# A fitted model's guesses

- a-La₂O₃-TiO₂-ZrO₂ (molar ratio 32.5:50.3:17.2): ML-r2SCAN+rVV10 (remark: a learned potential made the glass) dens. 5.41 g cm⁻³
- a-Hf₀.₅₈Lu₀.₄₂O₁.₀₅N₀.₄₉: ML-r2SCAN+rVV10 (remark: a learned potential made the glass) dens. 9.75 g cm⁻³
- a-BaO-TiO₂-Ta₂O₅ (molar ratio 52.3:34.1:13.6): ML-r2SCAN+rVV10 (remark: a learned potential made the glass) dens. 5.60 g cm⁻³
- amorphous Si15Te80Se5: ML-r2SCAN+rVV10 (remark: a learned potential made the glass) dens. 5.08 g cm⁻³
- Mo₆₀Y₁₈Zr₁₂Al₁₀ metallic glass: ML-DFT-r2SCAN (remark: a learned potential made the glass) dens. 7.47 g cm⁻³
- a-ZrO₂-Sc₂O₃-SiO₂ (molar ratio 71.1:11.1:17.8): ML-r2SCAN+rVV10 (remark: a learned potential made the glass) dens. 4.72 g cm⁻³
- amorphous Ge26S46Te28: ML-r2SCAN+rVV10 (remark: a learned potential made the glass) dens. 3.75 g cm⁻³
- a-MgO-TeO₂-Al₂O₃ (molar ratio 69.1:26.2:4.7): ML-r2SCAN+rVV10 (remark: a learned potential made the glass) dens. 4.09 g cm⁻³
- amorphous Ba54Hf46 oxynitride with 34% N: ML-r2SCAN+rVV10 (remark: a learned potential made the glass) dens. 6.90 g cm⁻³
- a-Ta₂O₅-BaO-TiO₂-GeO₂ (molar ratio 19.8:34.7:27.5:18): ML-r2SCAN+rVV10 (remark: a learned potential made the glass) dens. 5.82 g cm⁻³
- a-Se₅₇Te₃₂Sb₁₁: ML-r2SCAN+rVV10 (remark: a learned potential made the glass) dens. 5.11 g cm⁻³
- a-La₂O₃-Nb₂O₅-MgO (molar ratio 50:28.6:21.4): ML-r2SCAN+rVV10 (remark: a learned potential made the glass) dens. 5.62 g cm⁻³
- a-B₂O₃-HfO₂-Al₂O₃-TiO₂ (molar ratio 23.6:43.1:15.3:18.1): ML-r2SCAN+rVV10 (remark: a learned potential made the glass) dens. 5.18 g cm⁻³
- a-ZrO₂-MgO-GeO₂ (molar ratio 52:32:16): ML-r2SCAN+rVV10 (remark: a learned potential made the glass) dens. 4.73 g cm⁻³
- a-Si₀.₆₃Y₀.₂₆Al₀.₁₁O₀.₄₈N₀.₈₉: ML-r2SCAN+rVV10 (remark: a learned potential made the glass) dens. 3.66 g cm⁻³
- a-Rh₄₆Te₂₅Sb₁₇Se₁₂: ML-r2SCAN+rVV10 (remark: a learned potential made the glass) dens. 7.36 g cm⁻³
- Fe₆₆Pt₂₀B₁₄ metallic glass: ML-DFT-r2SCAN (remark: a learned potential made the glass) dens. 10.23 g cm⁻³
- a-La₀.₆₂Al₀.₂₉Hf₀.₀₉O₀.₆₅N₀.₆: ML-r2SCAN+rVV10 (remark: a learned potential made the glass) dens. 5.92 g cm⁻³
- amorphous W53Ge47 oxide: ML-r2SCAN+rVV10 (remark: a learned potential made the glass) dens. 4.71 g cm⁻³
- amorphous Hf90Zr5Mo5 oxide: ML-r2SCAN+rVV10 (remark: a learned potential made the glass) dens. 9.06 g cm⁻³
- a-B₆₅Zr₁₉Fe₁₆: ML-DFT-r2SCAN (remark: a learned potential made the glass) dens. 6.01 g cm⁻³
- amorphous Hf43Ti42Mo8Si7 oxide: ML-r2SCAN+rVV10 (remark: a learned potential made the glass) dens. 6.35 g cm⁻³
- amorphous Sb20In13Te56S11: ML-r2SCAN+rVV10 (remark: a learned potential made the glass) dens. 5.60 g cm⁻³
- amorphous Hf53Sn47 oxide: ML-r2SCAN+rVV10 (remark: a learned potential made the glass) dens. 8.06 g cm⁻³
- a-Ta₂O₅-BaO-HfO₂ (27.4 mol% BaO and 11.3 mol% HfO₂, balance Ta₂O₅): ML-r2SCAN+rVV10 (remark: a learned potential made the glass) dens. 7.40 g cm⁻³
- a-Ge₄₀Te₂₆Se₂₁S₁₃: ML-r2SCAN+rVV10 (remark: a learned potential made the glass) dens. 4.66 g cm⁻³
- a-Al₂O₃-P₂O₅-ZrO₂ (13.1 mol% P₂O₅ and 13.1 mol% ZrO₂, balance Al₂O₃): ML-r2SCAN+rVV10 (remark: a learned potential made the glass) dens. 3.22 g cm⁻³
- a-Hf₀.₇₂Y₀.₂₈O₁.₁₁N₀.₅: ML-r2SCAN+rVV10 (remark: a learned potential made the glass) dens. 8.51 g cm⁻³
- amorphous As23Sb26Se51: ML-r2SCAN+rVV10 (remark: a learned potential made the glass) dens. 4.99 g cm⁻³
- a-SnO₂-MgO-Ga₂O₃-In₂O₃ (molar ratio 71.4:18.7:7.7:2.2): ML-r2SCAN+rVV10 (remark: a learned potential made the glass) dens. 6.05 g cm⁻³
- Co₆₂B₂₇C₇Nb₄ metallic glass: ML-DFT-r2SCAN (remark: a learned potential made the glass) dens. 7.97 g cm⁻³
- a-S₆₉Te₂₈Mo₃: ML-r2SCAN+rVV10 (remark: a learned potential made the glass) dens. 3.43 g cm⁻³